Estimated by a model fitted to DFT

## 4H-SiC, Ga_C substitution paired with an O_C substitution
surrogate HSE06 results
binding energy when E_F lies at the valence band's top: -0.08 eV

## polar orthorhombic HfO2 [Pca21], complex of the C_i defect and substitutional Cu on the Hf site at nearest-neighbour separation
estimated HSE06 results
binding energy with the Fermi level at mid-gap: 4.41 eV

## monoclinic ZrO2, Al on Zr's site next to S on O's site
surrogate HSE06 results
binding energy (positive if they attract) (Fermi level at the host's own trapped hole's level): 3.16 eV

## diamond cubic Si, Ga on Si's site next to P on Si's site
estimated HSE06 results
energy released by the reaction Ga_Si(-1) + P_Si(+1) → Ga_Si–P_Si(0): 0.78 eV

## wurtzite GaN [P63mc], Br on N's site next to Mn on Ga's site
surrogate HSE06 results
binding energy of the neutral pair: 2.56 eV

## α-Al2O3 [R-3c], 1NN complex of Cl on the O sublattice with Sn at a site normally held by Al
ML-HSE06 results
energy released by the reaction Cl_O(-1) + Sn_Al(-1) → Cl_O–Sn_Al(-2): 1.06 eV